Estimates for ideal, clean interfaces

With estimated r2SCAN+rVV10, we obtain for the ZnSe(110)/Nb2O5(100) interface a work of separation (WoS) of 0.35 J m⁻².

Calculations on the Ta5Si3(110)/RbSmO2(10-14) interface with estimated r2SCAN+rVV10 (remark: this method failed a lab check: work of separation) yield a work of separation (WoS) of 1.64 J m⁻².

With estimated r2SCAN+rVV10, we obtain for Pm-3m PdCu3(110) on Fm-3m Cu(100) a work of separation (WoS) of 3.53 J m⁻².

With estimated r2SCAN+rVV10, we obtain for the ZrRu(100)/Pd4S(001) interface a work of separation (WoS) of 5.05 J m⁻².

With estimated r2SCAN+rVV10, we obtain for the Ag(110)/GeSb2Te4(0001) interface (remark: this method failed a lab check: work of separation) a work of separation (WoS) of 0.88 J m⁻².

With estimated r2SCAN+rVV10, we obtain for Al(001) on V-ended V3Si(001) (A15 structure) (remark: this method has passed no lab check, and failed one on pairs that react) an interfacial cleavage energy of 3.6 J m⁻².

Calculations on the WSe2(0001)/InNbO4(010) interface with estimated r2SCAN+rVV10 yield a work of separation (WoS) of 0.37 J m⁻².

With estimated r2SCAN+rVV10, we obtain for the Ti(10-10)/LaCuO2(01-12) interface (remark: this method failed a lab check: work of separation) a work of separation (WoS) of 2.6 J m⁻².

Calculations on a film of Cu3Au(111) on rock salt-type KBr(110) with estimated r2SCAN+rVV10 (remark: this method failed a lab check: a work of adhesion's change between two substrates) yield an interfacial cleavage energy of 0.49 J m⁻².

Calculations on P-6m2 WC(10-10) on P63/mmc Al5C3N(0001) with estimated r2SCAN+rVV10 (remark: this method failed a lab check: work of separation) yield a work of separation (WoS) of 1.51 J m⁻².

Calculations on Fdd2 Ba3P4(010) on Pnma GeSe(100) with estimated r2SCAN+rVV10 yield a work of separation (WoS) of 0.57 J m⁻².

Calculations on the CoPt(100)/NiSb(10-11) interface with estimated r2SCAN+rVV10 yield a work of separation (WoS) of 3.66 J m⁻².

With estimated r2SCAN+rVV10, we obtain for a film of W(110) on Si-terminated A15-type V3Si(111) (remark: this method has passed no lab check, and failed one on pairs that react) an interfacial cleavage energy of 4.68 J m⁻².

Calculations on the Sc5Ge3(10-10)/BaO(100) interface with estimated r2SCAN+rVV10 (remark: this method failed a lab check: work of separation) yield a work of separation (WoS) of 1.57 J m⁻².

With estimated r2SCAN+rVV10, we obtain for the Tc(0001)/Nb3B4(001) interface a work of separation (WoS) of 4.91 J m⁻².

Calculations on Fm-3m SrF2(111) on Pnnm InS(010) with estimated r2SCAN+rVV10 yield a work of separation (WoS) of 0.33 J m⁻².

With estimated r2SCAN+rVV10, we obtain for the LaRu2(110)/GdAlO3(001) interface (remark: this method failed a lab check: work of separation) a work of separation (WoS) of 2.01 J m⁻².

With estimated r2SCAN+rVV10, we obtain for P213 RhSi(111) on P63/mmc C(0001) a work of separation (WoS) of 0.62 J m⁻².

Calculations on Fm-3m Ni(111) on Fd-3m MgCu2(100) with estimated r2SCAN+rVV10 yield a work of separation (WoS) of 3.12 J m⁻².

With estimated r2SCAN+rVV10, we obtain for R-3m PdCoO2(01-12) on P63/mmc Tc(0001) a work of separation (WoS) of 3.22 J m⁻².

With estimated r2SCAN+rVV10, we obtain for the Ac(111)/LaRh(001) interface a work of separation (WoS) of 2.01 J m⁻².

Calculations on C2/m TaSb2(001) on Pm-3m CsAu(110) with estimated r2SCAN+rVV10 (remark: this method failed a lab check: work of separation) yield a work of separation (WoS) of 1.16 J m⁻².

With estimated r2SCAN+rVV10, we obtain for the Ti5Si3(0001)/RbLaO2(0001) interface (remark: this method failed a lab check: work of separation) a work of separation (WoS) of 1.15 J m⁻².

With estimated r2SCAN+rVV10, we obtain for the TaB2(0001)/CoSn2(101) interface a work of separation (WoS) of 3.51 J m⁻².